# Predictions of a model fitted to DFT

* ScTe$_{3}$ in No. 63, Te and Sc on each other's sites, charge: 0: ML-r2SCAN+rVV10 swap energy ΔE$_{swap}$ for two nearby atoms 1.86 eV
* Sr$_{8}$SbAs$_{3}$H$_{2}$O in No. 10: ML-r2SCAN+rVV10 electron effective mass m* 0.75 mₑ